Machine-learning estimates, not calculations

We ran surrogate DFT-HSE06 on the silicon–hydrogen complex (Si(O)–H(i)) in o-HfO2 (Pca21) (remark: shallow levels aren't counted) and found that its charge-state transition level (+/-) under the CBM is 2.94 eV.
When Nb on Ga's site next to a vacancy of Ga in zinc-blende GaSb (F-43m) is calculated with estimated DFT-HSE06 (remark: shallow levels aren't counted), the charge-state transition level (2-/3-) under the CBM is 0.3 eV.